Rough figures, taken from calculations and perturbed at random.

The approximate r2SCAN meta-GGA data give the E_seg (from bulk Si) for the Si/Si0.75Ge0.25(001) heterostructure with Zn replacing an interfacial Ge or Si atom (1.66×10¹⁴ per cm²) (remark: the alloy is an ordered stand-in) as about -0.23 eV.
Note on the junction between Zn0.25Mg0.75S0.75Se0.25 and Ge grown on GaAs(110): VBM of the first layer relative to the second layer with approximate HSE06+SOC is -2.57 eV.
The approximate r2SCAN meta-GGA result for the 3D migration energy Em (upper bound) of Ga migration by the interstitial mechanism in ZrO2 (P21/c, monoclinic, charge +3) is 2.50 eV.
If you need the Eb for Ti_Hf^- + V_O^0 ⇌ (Ti_Hf-V_O)^- (energy released on pairing) for a titanium–vacancy defect pair (TiHf–VO) in hafnium silicate (I4_1/amd), approximate HSE06 hybrid DFT gives 0.28 eV.
Method: approximate HSE06 hybrid DFT; property: ε(0/2−) − Ev; structure: a hafnium–nitrogen defect pair (Hf_Al–N_i) in wurtzite aluminum nitride; value: 4.80 eV.
The table lists the approximate HSE06 hybrid DFT Eb for C_i^2+ + F_i^- ⇌ (C_i-F_i)^+ (energy released on pairing) for interstitial C next to interstitial F in 4H-SiC (P63mc) (remark: the host may rearrange around C_i–F_i(+1)) as about 2.50 eV.
Applied to V_Mo-mediated Cr_Mo diffusion in bcc molybdenum (Im-3m), approximate r2SCAN meta-GGA gives the vacancy–solute binding energy (positive values indicate attraction) as about 0.0 eV.
The highest saddle-point energy for solute jumps obtained with approximate HSE06 hybrid DFT for V_C-mediated Ga_C diffusion in diamond-cubic carbon (Fd-3m, doubly negative, unpaired electrons: 1) (remark: r2SCAN's barrier changed by -0.39 eV from the smaller supercell to the larger, so it may not be converged in the cell's size) is about 8.3 eV.
The metastable Ec − ε(0/−) that approximate HSE06 hybrid DFT assigns to a germanium–oxygen defect pair (Ge_Al–O_i) in corundum (alumina) is about 4.3 eV.
